# Predictions of a model fitted to DFT for known or invented materials

Crystal & Method & Interface energy E$_{int}$ [J/m2] \\
\hline
TiSe/ZnTe(001) & ML-r²SCAN & 0.50 \\
TiAl$_3$/AlGaSb$_2$(110) & ML-r²SCAN & 1.18 \\